the β-Al₀.₂₅In₀.₂₅Ga₁.₅O₃/β-(AlₓGa₁₋ₓ)₂O₃ (x = 0.625) interface, pseudomorphic on β-Al₁.₅In₀.₅O₃(010) was studied in an ML model of a dielectric-dependent hybrid+SOC (remark: this method failed a lab check), where its conduction band lineup (β-Al₁.₂₅Ga₀.₇₅O₃ measured from β-Al₀.₂₅In₀.₂₅Ga₁.₅O₃) equals 1.32 eV.
the CaLaNi₂Ge₄ (111) surface [#69] was studied in ML-r2SCAN, where its E_ads(H) from r2SCAN equals -0.29 eV.
the TiPtZn₂ (110) surface [#225] was studied in ML-r2SCAN, where its work function Φ equals 4.51 eV.
Zr₇Zn₇Cr₃Ir₈Pt₇ [#59] was studied in ML-r2SCAN, where its estimated energy gap equals 0.00 eV.
Nb10Si6O [P-31m] was studied in ML-r2SCAN, where its formation enthalpy equals -0.87 eV/atom.
In on Sb's site in Al2In7Ga2Sb10As [R3m] was studied in ML-r2SCAN+rVV10 with HSE06 band edges (remark: further charges may be stable), where its trap level Et − Ev (+1/0) equals 0.04 eV.
Within ML-HSE06+SOC, Al0.5625Ga0.4375As0.8125P0.1875/GaN on GaAs(001) (remark: this method failed a lab check) is found to have a valence band lineup (Al₀.₅₆₂₅Ga₀.₄₃₇₅As₀.₈₁₂₅P₀.₁₈₇₅ measured from GaN) of 0.61 eV.
K3Tm(PO4)2 [P21/m] (at 300 K) was studied in ML-r2SCAN, where its phonon thermal conductivity of the isotopically pure crystal equals 1.40 W/(m·K).